{"formula": "Fd-3m ZnAl2O4(100) on I-42d CuInSe2(110)", "xc": "ML-r2SCAN+rVV10 with HSE06 band edges", "valence band step from the substrate to the film [eV]": -3.15}
{"formula": "tetragonal lithium uranium oxide Li4UO5", "sg": "I4/m", "case": "fluorine replacing oxygen (F(O))", "xc": "ML-r2SCAN with HSE06 band edges", "remark": "further charges may be stable", "E(1+/0) - E_VBM [eV]": 2.59}
{"formula": "orthorhombic C12H8N2O4Zn", "sg": "Fdd2", "case": "(1 0 0) facet", "xc": "ML-r²SCAN", "specific surface energy [J/m²]": 0.21}
{"formula": "cubic KMgLaWO6", "sg": "F-43m", "xc": "ML-HSE06", "ΔEf [eV per atom]": -2.68}
{"formula": "YZn(100) [Pm-3m]/Ba2OTe(001) [P4/nmm] Schottky contact", "xc": "ML-r2SCAN+rVV10 with HSE06 band edges", "remark": "this method failed a lab check", "electron Schottky barrier [eV]": 0.18}
{"formula": "YPd3(110) [Pm-3m]/GeSb2Te4(0001) [R-3m]", "xc": "ML-r2SCAN+rVV10", "remark": "this method failed a lab check", "work of separation [J/m²]": 1.83}
{"formula": "Hf2ZrIn2CoCuRh2", "sg": "Amm2", "xc": "ML-r²SCAN", "ΔEf [eV per atom]": -0.55}
{"formula": "amorphous Zr81Te14Ge5 oxide", "xc": "ML-r2SCAN+rVV10", "remark": "a learned potential made the glass", "modulus of elasticity in tension [GPa]": 115}
{"formula": "cubic ScPd2Sn intermetallic", "sg": "Fm-3m", "case": "neutral vacant tin site (Va(Sn)), under tin-rich conditions", "xc": "ML-r²SCAN", "defect formation enthalpy ΔHf [eV]": 2.39}
{"formula": "monoclinic copper phosphide Cu3P11", "sg": "Cm", "xc": "ML-r²SCAN", "electron effective mass m* [m_0]": 0.62}
{"formula": "tetragonal magnesium palladium sulfide MgPd11S2", "sg": "P4/mmm", "case": "(1 1 3) facet", "xc": "ML-r²SCAN", "specific surface energy [J/m²]": 1.24}
{"formula": "hexagonal indium zirconium nitride InZr4N3", "sg": "P6_3/mmc", "case": "neutral vacant nitrogen site (Va(N)), under nitrogen-rich conditions", "xc": "ML-r²SCAN", "defect formation enthalpy ΔHf [eV]": 3.73}
{"formula": "Ce2Zn4Pd5Pt5", "sg": "I4/mmm", "case": "(001) surface", "xc": "ML-RPBE", "DFT (RPBE) adsorption energy for S* [eV]": -1.35}
{"formula": "Ti6Si3Ru4O24", "sg": "C2/m", "xc": "ML-HSE06", "estimated band gap Eg [eV]": 1.24}
{"formula": "ScB2 contact on 4H-SiC(000-1)", "xc": "ML-r2SCAN with HSE06 band edges", "remark": "this method failed a lab check", "electron Schottky barrier [eV]": 0.75}
{"formula": "rhombohedral Ca2Pd2Au15 intermetallic", "sg": "R-3m", "xc": "ML-r²SCAN", "bulk resistivity at room temperature [μΩ cm]": 11.9}
{"formula": "Cu2As on AlGaN2(000-1)", "xc": "ML-r2SCAN with HSE06 band edges", "remark": "this method failed a lab check", "electron Schottky barrier [eV]": 2.82}
{"formula": "tetragonal SrHf3Ga2Te2Se4O4", "sg": "I422", "xc": "ML-HSE06", "high-frequency dielectric constant": 6.76}
{"formula": "orthorhombic palladium ruthenium arsenide Pd3RuAs12", "sg": "C222", "xc": "ML-r²SCAN", "ωp [eV]": 2.06}
{"formula": "orthorhombic Sb2O3", "sg": "Pccn", "case": "gallium replacing oxygen (Ga(O)), under the most favorable growth conditions for the defect", "xc": "ML-r2SCAN with HSE06 band edges", "remark": "further charges may be stable", "formation energy with the Fermi level at midgap [eV]": 2.70}
{"formula": "interface of HgxCd1−xTe (x = 0.5) with HgxMg1−xTe (x = 0.5625), coherently strained to (001)-oriented MgTe", "xc": "ML-HSE06 + spin-orbit coupling", "remark": "this method failed a lab check", "valence band step from the second layer to the first layer [eV]": 0.25}
{"formula": "CoZn13 on Si(001)", "xc": "ML-r2SCAN with HSE06 band edges", "remark": "this method failed a lab check", "electron Schottky barrier [eV]": 0.52}
{"formula": "monoclinic Sc2GeTe4", "sg": "C2/m", "case": "cobalt replacing germanium (Co(Ge))", "xc": "an ML model of the study of a defect (r2SCAN+rVV10, against HSE06's band edges)", "remark": "further charges may be stable", "defect formation energy at mid-gap under the most favorable growth conditions [eV]": 0.61}
{"formula": "monoclinic Ba3SrSb8Au8", "sg": "P2/m", "case": "neutral vacant antimony site (Va(Sb)), under antimony-rich conditions", "xc": "ML-r²SCAN", "defect formation enthalpy ΔHf [eV]": 0.82}